Values estimated by a neural network for known or invented materials (not calculations)

Calculations on F4Sn (#65) with ML-r²SCAN yield an elastic constant (C33) of 93 GPa.
With ML-r²SCAN, we obtain for SnMn2HfPuFr2O10 (#146) a largest longitudinal g of 38 mV m/N.